Predictions of a model fitted to DFT for known or invented materials:

Calculations on Cr diffusion via vacancies in Cr₃Mg₂BaO₁₂ (Pc) (ion charge: 3, path: the easiest) with ML-HSE06 on a learned potential's paths yield a migration barrier of 2.03 eV.

Calculations on S diffusion via vacancies in Sb₅GeS₄ (I4/m) (path: the easiest) with ML-r²SCAN on a learned potential's paths yield a migration barrier of 0.87 eV.

Calculations on O migration by the vacancy mechanism in Na4MgTiW2O11 (P1) (charge: -2, path: the easiest) with ML-HSE06 on a learned potential's paths yield a migration barrier of 0.80 eV.

Calculations on Ag interstitial migration in RhAgO₂ (R-3m) (ion charge: 2, path: the easiest) with ML-r²SCAN on a learned potential's paths yield a migration barrier of 0.18 eV.

Calculations on Nb migration by the vacancy mechanism in Nb5Sb4 (I4/m) (path: the easiest) with ML-r²SCAN on a learned potential's paths yield a migration barrier of 2.41 eV.

With ML-r²SCAN on a learned potential's paths, we obtain for Al interstitial migration in Al₇Au₃Sm (R-3c) (path: the easiest) a migration barrier of 0.62 eV.

With ML-HSE06 on a learned potential's paths, we obtain for In interstitial migration in In₂PdGeS₄ (P1) (ion charge: 2, path: the easiest) a migration barrier of 0.63 eV.

With ML-r²SCAN+U+rVV10 on a learned potential's paths, we obtain for Na interstitial migration in CoNaRbKCl₆ (C2/c) (ion charge: 1, path: the easiest) a migration barrier of 0.37 eV.

Calculations on Sc diffusion via vacancies in InScO₃ (Pnma) (ion charge: 3, path: the easiest) with ML-r²SCAN on a learned potential's paths yield a migration barrier of 2.54 eV.

Calculations on Zn migration by the interstitial mechanism in Pa2Zn2Sn2O11 (C2/c) (charge: 2, path: the easiest) with ML-HSE06 on a learned potential's paths yield a migration barrier of 0.82 eV.

Calculations on S interstitial migration in CuSmSrS₃ (I222) (path: the easiest) with ML-r²SCAN+rVV10 on a learned potential's paths yield a migration barrier of 0.47 eV.

Calculations on Ca diffusion via vacancies in Sn₂Ca₅As₆ (Pbam) (ion charge: 2, path: the easiest) with ML-r²SCAN+rVV10 on a learned potential's paths yield a migration barrier of 0.58 eV.

With ML-r²SCAN on a learned potential's paths, we obtain for C diffusion via vacancies in WC (P-6m2) (path: the easiest) a migration barrier of 3.82 eV.

With ML-r²SCAN on a learned potential's paths, we obtain for Rh migration by the interstitial mechanism in ScRh5As (P4/mmm) (path: the easiest) a migration barrier of 0.65 eV.

Calculations on Zn diffusion via vacancies in ZnSiS₃ (R-3) (ion charge: 2, path: the easiest) with ML-HSE06 on a learned potential's paths yield a migration barrier of 0.70 eV.

With ML-HSE06 on a learned potential's paths, we obtain for K diffusion via vacancies in HgKF₃ (Pm-3m) (ion charge: 1, path: the easiest) a migration barrier of 0.59 eV.

With ML-HSE06 on a learned potential's paths, we obtain for Zn diffusion via vacancies in Zn₅Te₂Se₃ (Pbam) (ion charge: 2, path: the easiest) a migration barrier of 0.99 eV.

Calculations on N interstitial migration in As₄O₃N (Pm-3m) (path: the easiest) with ML-r²SCAN on a learned potential's paths yield a migration barrier of 0.74 eV.

Calculations on Ca diffusion via vacancies in CaSiO₃ (P2₁2₁2₁) (ion charge: 2, path: the easiest) with ML-HSE06 on a learned potential's paths yield a migration barrier of 1.16 eV.

With ML-r²SCAN on a learned potential's paths, we obtain for Ga migration by the interstitial mechanism in GaN (F-43m) (charge: 3, path: the easiest) a migration barrier of 1.31 eV.

With ML-HSE06 on a learned potential's paths, we obtain for Sr diffusion via vacancies in SrSeS₂ (P-42₁m) (ion charge: 2, path: the easiest) a migration barrier of 1.03 eV.

Calculations on C migration by the vacancy mechanism in ScTa3C4 (I4/mmm) (path: the easiest) with ML-r²SCAN on a learned potential's paths yield a migration barrier of 3.84 eV.

With ML-HSE06 on a learned potential's paths, we obtain for Y diffusion via vacancies in Y₂O₃ (Ia-3) (ion charge: 3, path: the easiest) a migration barrier of 2.46 eV.

With ML-r²SCAN on a learned potential's paths, we obtain for Na diffusion via vacancies in NbTaNa₂O₆ (R3) (ion charge: 1, path: the easiest) a migration barrier of 1.04 eV.